{"compound": "1L-WSSe (S side down)/Hf(0001) interface", "method": "ML-r2SCAN+rVV10", "unrelaxed work of separation [J/m²]": 2.71}